Machine-learning estimates, not calculations

## RuB2(110) [Pmmn] on top of V3S(110) [I-42m]
ML-estimated r²SCAN+rVV10 results
work of separation: 3.6 J m⁻²